Machine-learning estimates, not calculations

formula, theory, remark, work of separation [J/m²]
cubic RuAl(100) on a tetragonal SrS2(100) substrate, ML-r2SCAN+rVV10, this method failed a lab check: work of separation, 2.83
tetragonal MnAl(001) on a tetragonal Hf2Ge(211) substrate, ML-r2SCAN+rVV10, -, 3.57
C15 ScNi2(100) on a cubic LuS(100) substrate, ML-r2SCAN+rVV10, -, 2.05
Sr-terminated SrMoO3(001)–Pb(111) interface, ML-r2SCAN+rVV10, "this method has passed no lab check, and failed one on pairs that react", 0.73
orthorhombic Bi2GeO5(100) on a monoclinic HfS3(001) substrate, ML-r2SCAN+rVV10, -, 0.26
hexagonal Hf5Si3(0001) on a fcc Co(100) substrate, ML-r2SCAN+rVV10, -, 4.34
P63/mmc ScTe(10-11) on I4/mmm ZrH2(112), ML-r2SCAN+rVV10, -, 1.61
Ce(111) on LaAlO3(11−20) (rhombohedral perovskite structure), ML-r2SCAN+rVV10, this method failed a lab check: a work of adhesion's change between two substrates, 1.85
Pa-3 PdSb2(110) on Pm-3m MgPd(110), ML-r2SCAN+rVV10, -, 2.02
tetragonal CuAl2(110) on a hexagonal BaAgSb(0001) substrate, ML-r2SCAN+rVV10, this method failed a lab check: work of separation, 0.88
fcc Ni(100) on a B27-TiB(210) substrate, ML-r2SCAN+rVV10, -, 4.86
I4/mcm Fe2B(211) on Pm-3m LaPb3(110), ML-r2SCAN+rVV10, -, 1.98
bcc Nb(110) on a CrB-type TaB(001) substrate, ML-r2SCAN+rVV10, -, 4.65
tetragonal FePt(001) on a cubic GaAs(100) substrate, ML-r2SCAN+rVV10, this method failed a lab check: work of separation, 3.39
cubic Fe(100) on a D03 LaMg3(110) substrate, ML-r2SCAN+rVV10, -, 2.82
anti-ThCr2Si2-type La2BiO2(101) on a hexagonal Nb2GaC(0001) substrate, ML-r2SCAN+rVV10, -, 2.38
cubic MgSe(100) on a cubic Rb2Te(110) substrate, ML-r2SCAN+rVV10, -, 0.32
Pnma Ni2Ge(100) on P4/mbm Hf3Ge2(100), ML-r2SCAN+rVV10, -, 4.22
cubic YPd3(111) on a rhombohedral NiS(11-20) substrate, ML-r2SCAN+rVV10, -, 2.18
α-Pt2Si(100) on a tetragonal CuAl2(101) substrate, ML-r2SCAN+rVV10, -, 3.11
Pm-3n V3Sb(100) on P213 CoSi(100), ML-r2SCAN+rVV10, -, 3.66
P21/c Ca3WO6(001) on F-43m BeTe(100), ML-r2SCAN+rVV10, -, 2.1
trigonal Ti3O(0001) on a c-BN(100) substrate, ML-r2SCAN+rVV10, this method failed a lab check: work of separation, 5.75
hexagonal Ti(10-11) on a B2 TiRe(100) substrate, ML-r2SCAN+rVV10, -, 6.48